Machine-learning estimates for materials that may not exist (not first-principles results):

According to ML-DFT (r2SCAN), Sr2CaAl2P4 (space group C2/m) has an ε$_s$ of 15.9.

According to ML-r2SCAN+rVV10, a film of hexagonal C(0001) on orthorhombic BaPdS$_2$(010) (remark: this method failed a lab check) has a separation work of 0.36 J/m^2.

According to ML-r2SCAN+rVV10, the LiYF$_4$(101)–TiN(001) interface (remark: this method failed a lab check) has an ideal work of separation (W$_{sep}$) of 0.71 J/m^2.

At the ML-DFT (r2SCAN) level, ZnBeSeS (space group R3m) shows an electronic part of the relative permittivity at the r²SCAN level of 5.60.

At the ML-r2SCAN+rVV10 level, amorphous Hf$_{0.6}$Y$_{0.23}$Al$_{0.17}$O$_{1.8}$ (remark: a learned potential made the glass) shows an elastic modulus of 141 GPa.

At the ML-r2SCAN+U level, In$_3$MnBr$_2$F$_6$ (space group C2/m) shows an unscreened plasma frequency of 1.67 eV.

At the ML-DFT (r2SCAN) level, the (010) face of Co$_3$CuGa (space group Cmmm) shows a vacuum work function of 4.62 eV.

According to ML-hybrid DFT (HSE06), C$_5$H$_4$CuNS (space group C2/c) has an electronic contribution to the dielectric constant of 3.67.

According to ML-DFT (r2SCAN), Ca$_2$Au$_3$As (space group Fmmm) has a bulk modulus of 67 GPa.

According to ML-DFT (r2SCAN), Zn$_2$Au$_3$Ge (space group Cmmm) has an unscreened plasma frequency of 7.21 eV.

At the ML-DFT (r2SCAN) level, DyCu3P3 (space group Pm-3n) shows a ΔE$_f$ of -0.49 eV/atom.

According to ML-DFT (r2SCAN), amorphous Zr$_{0.47}$Si$_{0.27}$Nb$_{0.16}$Y$_{0.1}$O$_{2.03}$ (remark: a learned potential made the glass) has a static dielectric constant ε$_0$ of 15.9.

At the ML-DFT (r2SCAN) level, Mg$_5$Hg$_2$As$_2$ (space group Cmce) shows a bulk modulus of 52 GPa.

At the ML-r2SCAN+rVV10 level, Ga$_2$Ge$_2$O$_7$ (space group C2/c) shows a modulus of elasticity in shear of 56 GPa.

At the ML-r2SCAN+rVV10 level, the PdCoO$_2$(01$\bar{1}$2)–Cu(111) interface (remark: this method failed a lab check) shows an ideal work of separation (W$_{sep}$) of 2.11 J/m^2.

According to ML-r2SCAN+rVV10, amorphous Bi35As43Se22 (remark: a learned potential made the glass) has an elastic modulus of 28.8 GPa.

At the ML-DFT (r2SCAN) level, amorphous Al$_{0.69}$Si$_{0.31}$O$_{1.655}$ (remark: a learned potential made the glass) shows a static dielectric constant ε$_0$ of 6.93.

According to ML-hybrid DFT (HSE06), Ag$_{13}$CrPb$_3$Se$_{16}$ (space group P$\bar{4}$3n) has an estimated band gap of 0.00 eV.

At the ML-r2SCAN+rVV10 level, Ta(110) on GeO2(101) (rutile structure) (remark: this method failed a lab check) shows an ideal work of separation (W$_{sep}$) of 4.17 J/m^2.

According to ML-r2SCAN+rVV10, BL Sr$_2$CuS$_2$Br$_2$ (remark: this method failed a lab check) has an interfacial work of separation of 0.280 J/m^2.

According to ML-DFT (r2SCAN), CrAg$_5$HgPt$_2$F$_{17}$ (space group C2) has a hole effective mass of 8.8 m_0.

According to ML-DFT (r2SCAN), Co with Tl in solid solution (750 K) has a GB segregation free energy of -0.91 eV.

At the ML-DFT (r2SCAN) level, amorphous Sn$_{0.46}$Zn$_{0.29}$Zr$_{0.17}$Ga$_{0.08}$O$_{1.67}$ (remark: a learned potential made the glass) shows a static dielectric constant ε$_0$ of 15.7.

According to ML-DFT (r2SCAN), crystalline MoOs on amorphous HfO2 (remark: a learned potential made the glass; this method failed a lab check) has an effective metal work function of 4.27 eV.